Machine-learning estimates for possibly hypothetical materials (not calculations):

We ran ML-HSE06 + spin-orbit coupling on In0.1875Al0.1875Ga0.625Sb/In0.0625Al0.75Ga0.1875As0.125Sb0.875 on InP0.5625Sb0.4375(110) (remark: this method failed a lab check) and found that its hole barrier from the first layer into the second is 0.3 eV.
When the (111) surface of Ra2SrAg3Te3F3 (P4/nmm) is calculated with ML-r2SCAN+rVV10, the surface energy is 0.6 J/m2.
When Mg₈Ba₄Se₃S₉ (Pmn2₁) is calculated with ML-DFT (r2SCAN), the predicted band gap is 2.8 eV.
When SrPt2S4 (P21/m) is calculated with ML-DFT (r2SCAN), the electron effective mass is 0.7 m_e.
When the neutral calcium vacancy in In₄Cu₃Ca₈N₅ (Immm) (calcium-rich environment) is calculated with ML-DFT (r2SCAN), the formation energy is 3.3 eV.
We ran ML-HSE06 + spin-orbit coupling on an InₓGa₁₋ₓSb (x = 0.125)/In₀.₂₅Al₀.₇₅As₀.₁₈₇₅Sb₀.₈₁₂₅ heterostructure on GaSb(001) (remark: this method failed a lab check) and found that its electron barrier from the first layer into the second is 0.5 eV.
When BaNi3O4 (Cmmm) is calculated with ML-DFT (r2SCAN), the mean linear thermal expansion at 300 K is 11 ppm/K.
We ran ML-r2SCAN+rVV10 with HSE06 band edges on the 1L SnO/ZrSiTe interface (remark: this method failed a lab check) and found that its electron barrier is 2.2 eV.
We ran ML-DFT (r2SCAN) on the TaRaO₃(110) surface (Imma) and found that its surface energy is 1.2 J/m2.
We ran ML-r2SCAN+rVV10 with HSE06 band edges on Pm3̄m YMg(110) on F4̄3m GaAs(110) (remark: this method failed a lab check) and found that its electron barrier is 0.5 eV.
When the RhSn₂/6H-SiC(0001̄) metal-semiconductor junction is calculated with ML-r2SCAN with HSE06 band edges (remark: this method failed a lab check), the electron barrier is 1.2 eV.
When ZnTiGeO5 (Cc) is calculated with ML-DFT (r2SCAN), the electron effective mass is 1.7 m_e.
When the Ni₂Ge/InAlP₂(001) metal-semiconductor junction is calculated with ML-DFT (r2SCAN), the interface energy is 0.9 J/m².
We ran ML-r2SCAN+U on VMoCuO₆ (R3m) and found that its predicted band gap is 0.9 eV.
When a-Al₀.₈₉Ca₀.₁₁O₀.₁₇N₀.₈₅ is calculated with ML-r2SCAN+rVV10 (remark: a learned potential made the glass), the formation energy is -1.7 eV/atom.
We ran ML-DFT (r2SCAN) on IrNpRb₂O₆ (I4̄c2) and found that its bulk modulus is 105 GPa.
When amorphous Y₂O₃/TiO₂/Al₂O₃-doped SiO₂ (13.5 mol% Y₂O₃, 4.7 mol% TiO₂ and 3.5 mol% Al₂O₃) is calculated with ML-DFT (r2SCAN) (remark: a learned potential made the glass), the formation energy is -3.1 eV/atom.
When Ba14Cu7AsSe23 (Cmc21) is calculated with ML-DFT (r2SCAN), the electron effective mass is 3 m_e.
We ran ML-hybrid DFT (HSE06) on cubic perovskite MgRbCl₃ and found that its electronic permittivity is 2.7.
We ran ML-r2SCAN+rVV10 on a-Te₅₆Sb₂₃Ge₁₁Se₁₀ (remark: a learned potential made the glass) and found that its Young's modulus is 20 GPa.
We ran ML-r2SCAN+rVV10 on the NbTe₂Cl₂ homobilayer (remark: this method failed a lab check) and found that its work of separation is 0.25 J/m².
We ran ML-DFT (r2SCAN) on the Ta₂SnZn₂O₈(100) surface (C2/c) and found that its ionization potential is 5.6 eV.
When amorphous Hf65Y35 oxide is calculated with ML-r2SCAN+rVV10 (remark: a learned potential made the glass), the Young's modulus is 136 GPa.
We ran ML-DFT (r2SCAN) on the neutral yttrium vacancy in Hf₄YSe₈ (R3̄m) (yttrium-rich environment) and found that its formation energy is 2.5 eV.